Estimates, from a fitted model

ML-estimated thermal conductivity [W/(m K)]:
In2HgO4, 6.7
Pb2K6O7, 1.73
Ag3KS2, 0.470
ScGeS3, 3.33
GeC, 536
Ge12Mn4Tm, 7.2
KY0.96Sb0.04W2O8, 3.04
Ag2CuGa2Se5, 0.79
CoMnSe2, 2.57
Ga6Ca2SrSe12, 0.95
CdCl, 1.27
Cu3CaAs, 26.8
TlSe0.85S0.15, 0.367
CuCr1.7Sn0.3S4, 1.85
ZrCo0.5Ni0.5Sb, 10.5
Ce0.11Mn7.89O12, 3.54
SrSe3, 1.16
Ca2STe, 5.1
YbKTe2, 1.39
Ag2MgSiS4, 0.52
Co12Ho2P7, 3.41
BeAl1.98Cr0.02O4 [Pnma], 28.5
Gd0.9Eu0.1CoO2.968, 4.46
Te2Sn, 1.66